Machine-learning estimates for possibly hypothetical materials.

Within ML-r2SCAN, Na2LiAlF6 [Fm-3m] (at 300 K) is found to have an isotopically pure lattice thermal conductivity of 2.29 W/(m K).

Cl6Mg2Sr [P-31m, No. 162] was studied in ML-r2SCAN, where its mean lattice thermal conductivity with one isotope of each element at 300 K by the Boltzmann equation in r2SCAN equals 2.23 W/(m K).

Within ML-r2SCAN, MoO5Pt [Pa-3, No. 205] (temperature: 300 K) is found to have an isotopically pure lattice thermal conductivity of 6.2 W/(m K).

Within ML-r2SCAN, ordered Al0.5In0.5BiS3 [Pbcn, No. 60] (temperature: 300 K) is found to have an isotopically pure lattice thermal conductivity of 1.10 W/(m K).

Y2Mn2O3Se2 [R3] (at 300 K) was studied in ML-r2SCAN, where its isotopically pure lattice thermal conductivity equals 2.16 W/(m K).

CaCsNdTe3 [Cm, No. 8] (temperature: 300 K) was studied in ML-r2SCAN, where its isotopically pure lattice thermal conductivity equals 1.22 W/(m K).

Within ML-r2SCAN, BBi2FeO6 [P212121, No. 19] (temperature: 300) is found to have a mean lattice thermal conductivity with one isotope of each element at 300 K by the Boltzmann equation in r2SCAN of 1.62 W/(m K).

C7H4N2O2S2 [P21/c, No. 14] (temperature: 300 K) was studied in ML-r2SCAN, where its isotopically pure lattice thermal conductivity equals 1.56 W/(m K).

Br2N2OSTi3 [Pc, No. 7] was studied in ML-r2SCAN, where its mean lattice thermal conductivity with one isotope of each element at 300 K by the Boltzmann equation in r2SCAN equals 5.7 W/(m K).

Within ML-r2SCAN+U, Cs2F6Ni [Pmm2, No. 25] (temperature: 300 K) is found to have an isotopically pure lattice thermal conductivity of 0.70 W/(m K).

CsGaP4Si28 [F-43m, No. 216] (temperature: 300) was studied in ML-r2SCAN, where its mean lattice thermal conductivity with one isotope of each element at 300 K by the Boltzmann equation in r2SCAN equals 13.5 W/(m K).

CaSi2O5 [Cmce] (at 300 K) was studied in ML-r2SCAN, where its isotopically pure lattice thermal conductivity equals 7.6 W/(m K).

AsN4Pa3 [R-3m, No. 166] (temperature: 300 K) was studied in ML-r2SCAN, where its isotopically pure lattice thermal conductivity equals 9.0 W/(m K).

Within ML-r2SCAN+U, olivine AsCoLiO4 (temperature: 300 K) is found to have an isotopically pure lattice thermal conductivity of 2.84 W/(m K).

GeO7Sb2 [P21212, No. 18] (temperature: 300 K) was studied in ML-r2SCAN+rVV10, where its isotopically pure lattice thermal conductivity equals 10.0 W/(m K).

YFeO3 [Pnma] (at 300 K) was studied in ML-r2SCAN, where its isotopically pure lattice thermal conductivity equals 5.8 W/(m K).